Machine-learning estimates, not calculations

diamond cubic Si, nearest-neighbor pair of Ga in place of one Si atom and B at a Si site
functional: ML-predicted HSE06
neutral complex dissociation energy: 0.2 eV

InGaZnO4 (P2/m), Al on the Ga site next to Ca substituting for Zn, an ordered alloy
functional: ML-HSE06
equilibrium binding energy at the valence band's top: 0.02 eV

zinc-blende GaAs, Se_As-Li_i pair
functional: ML-estimated HSE06
binding energy for E_F pinned at mid-gap: -0.42 eV

zinc-blende SiGe (F-43m), Sb on Si's site next to interstitial Li, an ordered alloy
functional: surrogate HSE06
remark: shallow levels aren't counted
transition level above valence band (+2/0): 0.9 eV

cubic GaP, F on P's site next to interstitial C
functional: estimated HSE06
pair binding energy at total charge 0: 2.88 eV

SiC (F-43m), F on interstitial sites in the +1 charge state, 3C
functional: estimated r2SCAN
rate-limiting migration barrier: 2.6 eV

bixbyite In2O3, V_O-Cu_i pair
functional: estimated HSE06
charge-conserving binding energy for v_O(+2) + Cu_i(+2) → v_O–Cu_i(+4): -1.16 eV

Si2N2O (Cmc21), Te on O's site next to Y on Si's site
functional: estimated HSE06
complex binding energy for total charge -1: 0.6 eV

SnO (P4/nmm), +2 state of Be(i), tetragonal
functional: ML-predicted r2SCAN
migration energy: 0.61 eV

α-quartz GeO2, substitutional Se on the O sublattice next to the O vacancy
functional: surrogate HSE06
remark: shallow levels aren't counted
+3/+2 thermodynamic level (from VBM): 0.34 eV

monoclinic ZrO2, C_O substitution next to a missing Zr atom
functional: ML-estimated HSE06
fixed-charge binding energy (q = 0): 5.59 eV

Hf0.5Zr0.5O2 in hafnia's polar orthorhombic form, with Hf and Zr in alternate (001) planes, Mn substituting for Hf paired with interstitial H
functional: ML-predicted HSE06
E_B (neutral): 3.85 eV

cassiterite (SnO2), Zr on the Sn sublattice next to the La-on-Sn substitution
functional: surrogate HSE06
binding energy for all-neutral constituents: 0.4 eV

monoclinic HfO2 (P21/c), extra, interstitial Cu atom beside O substituting for Hf
functional: ML-HSE06
remark: shallow levels aren't counted
-3/-5 transition level relative to the CBM (downward): 0.25 eV

rhombohedral LaAlO3, substitutional B on the Al sublattice next to Y in place of one Al atom
functional: ML-estimated HSE06
remark: shallow levels aren't counted
thermodynamic charge transition level (+1/0) from the valence band: 0.66 eV

C (Fd-3m), H_i interstitial beside F on the C site
functional: ML-estimated HSE06
remark: shallow levels aren't counted
ε(+2/+1) above the valence band maximum: 0.69 eV